Estimates for ideal, clean interfaces

Formula  Method  Remark  Work of separation [J/m²]
interface between Os(0001) and SnO(001)  ML-predicted r2SCAN+rVV10  this method failed a lab check: a work of adhesion's change between two substrates  1.72
P63/mmc NbSe2(0001) on R-3m TlBiTe2(0001)  ML-predicted r2SCAN+rVV10  this method failed a lab check: work of separation  0.39